RhAgIn4 (R-3m)
functional: ML-r2SCAN
imaginary dielectric function ε2(633 nm): 11.2

USc3Rh4 (R-3m)
functional: ML-r2SCAN
imaginary dielectric function ε2(633 nm): 16.3

Zr4AlSiC2 (P-6m2)
functional: ML-r2SCAN
imaginary dielectric function ε2(633 nm): 16.4

Ba5IrGa2 (Pbam)
functional: ML-r2SCAN
imaginary dielectric function ε2(633 nm): 13.8

Ti3W3As2 (R32)
functional: ML-r2SCAN
imaginary dielectric function ε2(633 nm): 31.0

TaNb2W (F-43m)
functional: ML-r2SCAN
imaginary dielectric function ε2(633 nm): 18.8

Mn6PdGe (Pm-3)
functional: ML-r2SCAN
imaginary dielectric function ε2(633 nm): 20.3

CaIrNb3 (I4mm)
functional: ML-r2SCAN
imaginary dielectric function ε2(633 nm): 20.6

Mg4RhIn3 (P4/mmm)
functional: ML-r2SCAN
imaginary dielectric function ε2(633 nm): 16.7

Pd3AgZn12 (P4/mmm)
functional: ML-r2SCAN
imaginary dielectric function ε2(633 nm): 12.9

Ba2Au4Zn3Sn (P1)
functional: ML-r2SCAN
imaginary dielectric function ε2(633 nm): 18.6

BaY6Mn3Cd3Ir (Cm)
functional: ML-r²SCAN+rVV10
imaginary dielectric function ε2(633 nm): 14.4

MgCo2Hf4Al (P4/mmm)
functional: ML-r2SCAN
imaginary dielectric function ε2(633 nm): 21.3

ZrCoPt2 (P4/mmm)
functional: ML-r2SCAN
imaginary dielectric function ε2(633 nm): 35.9

Ca3ZrZn4 (P4/mmm)
functional: ML-r2SCAN
imaginary dielectric function ε2(633 nm): 12.9

SrScAu2In2 (P-3m1)
functional: ML-r2SCAN
imaginary dielectric function ε2(633 nm): 18.5